Throughout this document, values are a machine-learned model's estimates of what the named functional would produce, not calculations or measurements. Some random noise has been added.

The value we adopt for the surrogate DFT-r2SCAN segregation energy per atom (most stable interface position minus a position inside the semiconductor) of an interstitial Ru atom at the interface of TaC on Si(100) (remark: an idealized interface) is -3.0 eV.
We report the surrogate DFT-r2SCAN segregation energy (final minus initial energy as the dopant leaves the semiconductor interior for the best interface site) for Ta2Si (CuAl2 type) on Si(100) with a single Ta interstitial at the interface (remark: an idealized interface) as -2.5 eV.
Turning to one N atom in place of a host Si atom at the interface of Hf5Ge3 on Si(111) (remark: an idealized interface), the surrogate DFT-r2SCAN segregation energy (minimum dopant energy over interface sites minus its energy within the semiconductor) amounts to about -3.88 eV.
In the case of one S atom in place of a host Si atom at the buried interface of WB-covered Si(110) (remark: an idealized interface), the segregation energy (best interface site versus semiconductor bulk, negative values favour pile-up) from surrogate DFT-r2SCAN is -2.40 eV.
Density functional theory with surrogate DFT-r2SCAN puts the segregation energy for an interface between a-Zr0.6Tm0.4O1.54N0.17 and Si(100) containing the Pt_i defect (remark: an idealized interface; a learned potential made the glass) at -0.7 eV.
As for interstitial W at the interface of Hf5Ge3 (Mn5Si3 type) on Si(110) (remark: an idealized interface), the dopant segregation energy (positive if the dopant prefers the semiconductor interior to every interface site) with surrogate DFT-r2SCAN comes out at -3.90 eV.
